Surrogate-model predictions

At the ML-estimated HSE06 level, Al on Hf's site next to Sr on Hf's site in monoclinic HfO2 (P21/c) (remark: shallow levels aren't counted) shows a (0/-) CTL above the VBM of 0.8 eV.
According to surrogate HSE06, a complex of a substitutional Ga impurity at the Al site and a substitutional S impurity at the O site in theta-aluminum oxide (C2/m, monoclinic) (remark: shallow levels aren't counted) has a (2+/0) CTL above the VBM of 1.18 eV.
At the surrogate HSE06 level, a complex of a substitutional F impurity at the Se site and a substitutional Hf impurity at the W site in 2H-tungsten diselenide (remark: shallow levels aren't counted) shows a (0/-) CTL above the VBM of 0.21 eV.
According to ML-HSE06, Sc on Y's site next to interstitial F in cubic Y2O3 (Ia-3) has a pair binding energy (positive = bound) for neutral defects of 0.19 eV.
According to ML-HSE06, a complex of a substitutional As impurity at the Al site and a substitutional Ca impurity at the Al site in w-aluminum nitride has a pair binding energy (positive = bound) for As_Al^{2+} + Ca_Al^{-} → (As_Al-Ca_Al)^{+} of 1.3 eV.
According to estimated HSE06, a complex of a substitutional Li impurity at the Ga site and a substitutional Ni impurity at the Ga site in wurtzite gallium nitride (P63mc, hexagonal) has a pair binding energy (positive = bound) for n-type limit, EF = Ec of -0.83 eV.
According to estimated HSE06, a complex of a substitutional Cu impurity at the B site and a substitutional P impurity at the N site in h-boron nitride (P63/mmc, hexagonal) has a pair binding energy (positive = bound) for Cu_B^{0} + P_N^{+} → (Cu_B-P_N)^{+} of 4.08 eV.
According to ML-estimated HSE06, a complex of a substitutional S impurity at the As site and a substitutional Ti impurity at the B site in cubic boron arsenide (F-43m, cubic) (remark: shallow levels aren't counted) has a (2+/+) CTL above the VBM of 0.21 eV.
According to ML-HSE06, F on O's site next to interstitial C in wurtzite BeO (P63mc) (remark: shallow levels aren't counted) has a (-/3-) CTL above the VBM of 8.82 eV.
At the surrogate HSE06 level, a complex of a substitutional Mg impurity at the Si site and antisite Si on the C sublattice in 4H-silicon carbide (P63mc, hexagonal) shows a pair binding energy (positive = bound) for Mg_Si^{-} + Si_C^{0} → (Mg_Si-Si_C)^{-} of 0.72 eV.
According to ML-HSE06, a complex of a substitutional Al impurity at the Si site and a substitutional Mn impurity at the Si site in sinoite (disilicon dinitride oxide) (remark: shallow levels aren't counted) has a (-/2-) CTL above the VBM of 3.4 eV.
According to surrogate HSE06, a complex of a substitutional Cl impurity at the Te site and a substitutional Ti impurity at the Cd site in cubic cadmium telluride has a pair binding energy (positive = bound) for Cl_Te^{+} + Ti_Cd^{0} → (Cl_Te-Ti_Cd)^{+} of 0.42 eV.
According to ML-HSE06, a complex of a substitutional K impurity at the In site and antisite Zn on the Ga sublattice in IGZO (InGaZnO4) (P2/m, monoclinic) (modeled as an ordered alloy) (remark: shallow levels aren't counted) has a (-/2-) CTL above the VBM of 1.18 eV.
At the estimated HSE06 level, a complex of a substitutional Ti impurity at the W site and the O interstitial in 2H-tungsten disulfide (P63/mmc, hexagonal) (remark: shallow levels aren't counted) shows a (-/2-) CTL above the VBM of 0.8 eV.
At the estimated HSE06 level, Fe migration by the interstitial mechanism in LaAlO3 (R-3c) (rhombohedral, charge 0) shows a migration barrier of 0.93 eV.
According to ML-HSE06, Cl on O's site next to a vacancy of Ti in anatase TiO2 (I41/amd) has a pair binding energy (positive = bound) for Cl_O^{+} + V_Ti^{4-} → (Cl_O-V_Ti)^{3-} of 1.45 eV.
According to estimated HSE06, Ca on Zr's site next to Se on O's site in monoclinic ZrO2 (P21/c) (remark: shallow levels aren't counted) has a (0/2-) CTL above the VBM of 2.28 eV.
At the ML-predicted HSE06 level, a complex of a substitutional P impurity at the La site and a substitutional Zr impurity at the La site in hexagonal lanthana (P-3m1, trigonal) shows a pair binding energy (positive = bound) for P_La^{0} + Zr_La^{+} → (P_La-Zr_La)^{+} of 0.54 eV.
According to estimated HSE06, a complex of a substitutional Ba impurity at the Si site and a Si vacancy in alpha-quartz silica (P3221, trigonal) has a pair binding energy (positive = bound) for Ba_Si^{2-} + V_Si^{2-} → (Ba_Si-V_Si)^{4-} of 0.74 eV.
At the surrogate HSE06 level, a complex of a substitutional Be impurity at the Si site and a substitutional Sr impurity at the Si site in beta-silicon nitride shows a pair binding energy (positive = bound) for Be_Si^{2-} + Sr_Si^{2-} → (Be_Si-Sr_Si)^{4-} of -1.67 eV.
At the ML-predicted r2SCAN level, C-vacancy-assisted migration of C-site Ag in diamond-cubic carbon (q = 0) shows a migration barrier of 7.92 eV.
At the estimated HSE06 level, a complex of a substitutional Be impurity at the In site and a substitutional W impurity at the In site in bixbyite indium(III) oxide shows a pair binding energy (positive = bound) for Be_In^{-} + W_In^{3+} → (Be_In-W_In)^{2+} of 1.45 eV.
At the ML-HSE06 level, C on O's site next to Sr on Ga's site in β-Ga2O3 (C2/m) (remark: shallow levels aren't counted) shows a (3+/+) CTL above the VBM of 2.54 eV.
According to estimated HSE06, Ba on Zn's site next to N on O's site in wurtzite ZnO (P63mc) (remark: shallow levels aren't counted) has a (0/-) CTL below the CBM of 0.69 eV.